Estimates from a network trained on simulations:

1. AgNb0.5Sb0.5O3/Ba0.5Ca0.5Hf0.75Ge0.25O3 on a (001) KNbO3 substrate: an ML model of a dielectric-dependent hybrid + spin-orbit coupling (remark: this method failed a lab check) electron barrier from the first layer into the second 2.4 eV
2. SrSnO3/SrZr0.75Ti0.25O3 on a (001) NdGaO3 substrate: an ML model of a dielectric-dependent hybrid + spin-orbit coupling (remark: this method failed a lab check) electron barrier from the first layer into the second 0.5 eV
3. β-In0.5Ga1.5O3/β-Al1.25In0.25Ga0.5O3 on β-In0.25Ga1.75O3(−201): an ML model of a dielectric-dependent hybrid + spin-orbit coupling (remark: this method failed a lab check) electron barrier from the first layer into the second 0.8 eV
4. Ba0.5Sr0.5Ge0.5Zr0.5O3/Ba0.5Sr0.5ZrO3 on a (001) LaInO3 substrate: an ML model of a dielectric-dependent hybrid + spin-orbit coupling (remark: this method failed a lab check) electron barrier from the first layer into the second -0.7 eV
5. β-Al0.25Ga1.75O3/β-Al0.5In0.5GaO3 on β-Al0.75Ga1.25O3(−201): an ML model of a dielectric-dependent hybrid + spin-orbit coupling (remark: this method failed a lab check) electron barrier from the first layer into the second -0.2 eV
6. NaSbO3/Ba0.5Ca0.5TiO3 on a (001) YScO3 substrate: an ML model of a dielectric-dependent hybrid + spin-orbit coupling (remark: this method failed a lab check) electron barrier from the first layer into the second 1.2 eV
7. Y0.5Bi0.5ScO3/Sr0.5Pb0.5SnO3 on a (001) KNbO3 substrate: an ML model of a dielectric-dependent hybrid + spin-orbit coupling (remark: this method failed a lab check) electron barrier from the first layer into the second -1.3 eV
8. La0.5Bi0.5Ga0.25Sc0.75O3/Sr0.5Pb0.5HfO3 on a (001) SrTiO3 substrate: an ML model of a dielectric-dependent hybrid + spin-orbit coupling (remark: this method failed a lab check) electron barrier from the first layer into the second 0.1 eV
9. LaScO3/PbZr0.25Ti0.75O3 on a (001) PbHf0.25Ti0.75O3 substrate: an ML model of a dielectric-dependent hybrid + spin-orbit coupling (remark: this method failed a lab check) electron barrier from the first layer into the second -2.8 eV
10. β-AlIn0.5Ga0.5O3/β-Al0.5In0.5GaO3 on a (−201) β-Al0.75Ga1.25O3 substrate: an ML model of a dielectric-dependent hybrid + spin-orbit coupling (remark: this method failed a lab check) electron barrier from the first layer into the second -0.2 eV
11. LaLuO3/BaSnO3 on a (001) AgNbO3 substrate: an ML model of a dielectric-dependent hybrid + spin-orbit coupling (remark: this method failed a lab check) electron barrier from the first layer into the second -4.0 eV
12. CaSnO3/CaHfO3 on a (001) SrHfO3 substrate: an ML model of a dielectric-dependent hybrid + spin-orbit coupling (remark: this method failed a lab check) electron barrier from the first layer into the second 2.5 eV